These calculated values have been blurred a little, so none is exact

At the approximate HSE06 level, Si on N's site next to Ti on Si's site in beta-Si3N4 (remark: some electrons of Si_N–Ti_Si(-3) may be the host's own; some electrons of Si_N–Ti_Si(-4) may be the host's own; Si_N–Ti_Si(-4) may not be converged) shows a E_C − ε(-3/-4) of 0.79 eV. According to approximate r2SCAN, carbon migration by the interstitial mechanism in Ta (space group Im-3m) (bcc) has a migration enthalpy (in all three dimensions) of 1.74 eV.